These calculated values have been blurred a little, so none is exact

When an O vacancy in hexagonal La2O3 (P-3m1) is calculated with approximate HSE06, the ε(+2/+1) measured down from the conduction band edge is 1.45 eV.
We ran approximate HSE06 on the 1NN complex of a single C atom replacing O with Lu at a site normally held by Hf in monoclinic HfO2 (P21/c) and found that its +3/+2 transition level relative to the CBM (downward) is 2.94 eV.
When a complex of B substituting for Si and an extra, interstitial O atom in beta-Si3N4 is calculated with approximate HSE06 (remark: the host may rearrange around B_Si–O_i(-3); B_Si–O_i can rearrange into a lower defect), the charge transition level (-1/-3) below the conduction band minimum is 2.89 eV.